a-HfO2 covered by Al3Sb by ML-r2SCAN (remark: a learned potential made the glass; this method failed a lab check) => effective work function 3.46 eV
a-ZrO2 covered by largely disordered Zr3Rh, with 2 O/nm² at the interface by ML-r2SCAN (remark: a learned potential made the glass; this method failed a lab check) => effective work function 3.57 eV
crystalline Nb3Ir on amorphous HfSiO4 by ML-r2SCAN (remark: a learned potential made the glass; this method failed a lab check) => effective work function 4.20 eV
crystalline W3Ir on amorphous HfSiO4 by ML-r2SCAN (remark: a learned potential made the glass; this method failed a lab check) => effective work function 4.60 eV